Machine-learning estimates, not calculations

cubic LaRh2 (110)/tetragonal Pt3Ge (112) stack
functional: ML-r²SCAN+rVV10
work of separation per unit area: 4.24 J m-2

Mn5Si3-type Ti5Si3 (0001)/orthorhombic Ag3PS4 (010) stack
functional: ML-r²SCAN+rVV10
remark: this method failed a lab check: work of separation
work of separation per unit area: 2.71 J m-2

Tl (0001) deposited on WB (112)
functional: ML-r²SCAN+rVV10
remark: this method has passed no lab check, and failed one on pairs that react
interface separation energy: 1.49 J m-2

hexagonal Be (0001)/tetragonal CuAl2 (101) stack
functional: ML-r²SCAN+rVV10
work of separation per unit area: 2.49 J m-2